{"formula": "SiGe (Ge content 75%)/SiGe (Ge content 21.875%), pseudomorphic on Si0.75Ge0.25(110)", "xc": "ML-HSE06 with spin–orbit coupling", "remark": "this method failed a lab check", "valence-band offset (Si0.25Ge0.75 minus Si0.78125Ge0.21875) [eV]": 0.55}
{"formula": "InGaP (In content 62.5%)/AlAsSb (Sb content 81.25%), pseudomorphic on InAs0.25P0.75(001)", "xc": "ML-HSE06 with spin–orbit coupling", "remark": "this method failed a lab check", "valence-band offset (In0.625Ga0.375P minus AlAs0.1875Sb0.8125) [eV]": -0.50}
{"formula": "In0.3125Ga0.6875As0.25Sb0.75/In0.4375Al0.5Ga0.0625As0.25Sb0.75 on GaSb(001)", "xc": "ML-HSE06 with spin–orbit coupling", "remark": "this method failed a lab check", "valence-band offset (In0.3125Ga0.6875As0.25Sb0.75 minus In0.4375Al0.5Ga0.0625As0.25Sb0.75) [eV]": 0.19}
{"formula": "InAsP (P content 81.25%)/GaSb, pseudomorphic on InAs(001)", "xc": "ML-HSE06 with spin–orbit coupling", "remark": "this method failed a lab check", "valence-band offset (InAs0.1875P0.8125 minus GaSb) [eV]": -0.79}